compound, symmetry, theory, result
Li2CdSnTeO3, C2/m, ML-r2SCAN, m_h* 0.70 m_0
SrScSbTe, R3m, ML-r2SCAN+rVV10, m_h* 0.36 m_0
NBr4SiN7, P21, ML-r2SCAN+rVV10, m_h* 7.0 m_0
GaMn3Sb2(PO4)6, R3, ML-r2SCAN+U, m_h* 12.1 m_0
Er3InS6 (erbium indium sulfide), Pnnm, ML-r2SCAN, m_h* 1.14 m_0
Li5Ce2Ag5Hg3Br24, Pc, ML-r2SCAN+rVV10, m_h* 3.3 m_0
HgCl2·4H2O, P21/c, ML-r2SCAN+rVV10, m_h* 4.2 m_0
Zn9Hg6Bi2BrO17F, P63/mmc, ML-r2SCAN+rVV10, m_h* 2.91 m_0
In4Sc4Ru3H22 (indium scandium ruthenium hydride), P-43m, ML-r2SCAN, m_h* 2.90 m_0
CsAl3Sb2Te2, P42/mmc, ML-r2SCAN+rVV10, m_h* 0.59 m_0
K2YSbTe4, P2/m, ML-r2SCAN+rVV10, m_h* 0.75 m_0
GeNb(PO4)3, R3c, ML-r2SCAN, m_h* 4.6 m_0
Na2LiVBr6 (sodium lithium vanadium bromide), C2/m, ML-r2SCAN+U+rVV10, m_h* 4.8 m_0
Pb5SnSe6 (lead tin selenide), C2/m, "ML-r2SCAN+rVV10, averaged at 300 K", average hole effective mass 0.137 m_0
Ni2V4O9 (nickel vanadium oxide), P1, ML-r2SCAN+U, m_h* 6.9 m_0
BaLaAgTeO2, Cmcm, ML-r2SCAN+rVV10, m_h* 0.64 m_0
NaCaH3, Pnma, ML-r2SCAN, m_h* 3.01 m_0
K3Cu3Bi2S12N4, Cmcm, "ML-r2SCAN+rVV10, without spin-orbit coupling, averaged at 300 K, over all directions", average hole effective mass 2.42 m_0
Li2Mg4AlGaSe4S4, P-1, ML-r2SCAN+rVV10, m_h* 1.87 m_0
Zn2MnTaO6 (zinc manganese tantalum oxide), P1, ML-r2SCAN+U, m_h* 2.54 m_0
InSiSn2As3, R3, ML-r2SCAN+rVV10, m_h* 0.298 m_0
Cs8Li4Ca4H15Cl5, P1, ML-r2SCAN+rVV10, m_h* 4.7 m_0
barium azide, P21/m, ML-r2SCAN+rVV10, m_h* 5.2 m_0
Rb4Zn2SnGe (rubidium zinc tin germanide), Amm2, ML-r2SCAN, m_h* 1.15 m_0
BaInNb2N5 (barium indium niobium nitride), Pna21, ML-r2SCAN+rVV10, m_h* 3.5 m_0
CuCo4AlSe8 (copper cobalt aluminum selenide), F-43m, ML-r2SCAN, m_h* 2.77 m_0
Li2HfV(P2O7)2, P1, ML-r2SCAN+U, m_h* 39 m_0
C2H6N8O3Pb, P21/c, ML-r2SCAN+rVV10, m_h* 4.5 m_0
FrCu2ICl2, P21/m, "ML-HSE06 with spin-orbit coupling where it matters, averaged at 300 K", average hole effective mass (HSE06) 4.5 m_0
Cs2ZrBi2, Ibam, ML-r2SCAN+rVV10, m_h* 0.41 m_0
Ba2YMn2Bi3P4O20, P21/c, ML-r2SCAN+U, m_h* 20.6 m_0
PdS10B2H8I4, P-1, ML-r2SCAN+rVV10, m_h* 2.92 m_0